Si0.84375Ge0.15625/Si0.03125Ge0.96875 on Ge(110) by ML-HSE06 + spin-orbit coupling (remark: this method failed a lab check) => hole barrier from the first layer into the second -0.46 eV
InAs0.4375P0.5625/In0.375Al0.625As0.1875Sb0.8125 grown on GaAs(110) by ML-HSE06 + spin-orbit coupling (remark: this method failed a lab check) => hole barrier from the first layer into the second -0.82 eV
In0.4375Ga0.5625Sb/In0.9375Ga0.0625As grown on InAs0.0625P0.9375(110) by ML-HSE06 + spin-orbit coupling (remark: this method failed a lab check) => hole barrier from the first layer into the second 0.90 eV
Hg0.3125Zn0.4375Cd0.25S/Si0.28125Ge0.71875 grown on GaAs(001) by ML-HSE06 + spin-orbit coupling (remark: this method failed a lab check) => hole barrier from the first layer into the second -1.43 eV
CdS0.4375Se0.4375Te0.125/Al0.25Ga0.75As0.0625Sb0.9375 on InAs(001) by ML-HSE06 + spin-orbit coupling (remark: this method failed a lab check) => hole barrier from the first layer into the second -1.31 eV
ZnO/In0.25Ga0.75N grown on Al0.9375Ga0.0625N(0001) by ML-HSE06 + spin-orbit coupling (remark: this method failed a lab check) => hole barrier from the first layer into the second -0.20 eV
Al0.375Ga0.625As0.1875Sb0.8125/In0.25Al0.75Sb on GaSb(001) by ML-HSE06 + spin-orbit coupling (remark: this method failed a lab check) => hole barrier from the first layer into the second 0.04 eV
MgS0.125Se0.875/MgSe0.8125Te0.1875 on GaSb(001) by ML-HSE06 + spin-orbit coupling (remark: this method failed a lab check) => hole barrier from the first layer into the second -0.47 eV
In0.1875Al0.125Ga0.6875As/GaAs0.625P0.375 grown on InP(001) by ML-HSE06 + spin-orbit coupling (remark: this method failed a lab check) => hole barrier from the first layer into the second -0.07 eV
InAs/In0.3125Al0.6875As0.4375Sb0.5625 grown on GaSb(001) by ML-HSE06 + spin-orbit coupling (remark: this method failed a lab check) => hole barrier from the first layer into the second -0.12 eV
In0.8125Al0.1875As/Al0.5Ga0.5As0.375Sb0.625 on InP(001) by ML-HSE06 + spin-orbit coupling (remark: this method failed a lab check) => hole barrier from the first layer into the second -0.34 eV
In0.1875Al0.75Ga0.0625As/In0.625Al0.375P grown on In0.375Al0.625As(001) by ML-HSE06 + spin-orbit coupling (remark: this method failed a lab check) => hole barrier from the first layer into the second 0.22 eV
Si0.9375Sn0.0625/Si0.0625Ge0.9375 on Si(001) by ML-HSE06 + spin-orbit coupling (remark: this method failed a lab check) => hole barrier from the first layer into the second -0.72 eV
AlAs0.625Sb0.375/Al0.25Ga0.75As0.75Sb0.25 grown on InP(001) by ML-HSE06 + spin-orbit coupling (remark: this method failed a lab check) => hole barrier from the first layer into the second -0.30 eV
In0.5625Al0.0625Ga0.375As/In0.3125Al0.6875P on In0.8125Al0.1875As(001) by ML-HSE06 + spin-orbit coupling (remark: this method failed a lab check) => hole barrier from the first layer into the second 0.42 eV
In0.75Ga0.25As0.9375P0.0625/In0.375Al0.625Sb on InAs0.625P0.375(001) by ML-HSE06 + spin-orbit coupling (remark: this method failed a lab check) => hole barrier from the first layer into the second -0.58 eV